| compound | space group | theory | energy of formation including the spin-orbit interaction [eV atom⁻¹] |
|---|---|---|---|
| Pd2Cu6In | C2/m, monoclinic | ML-r2SCAN meta-GGA | -0.12 |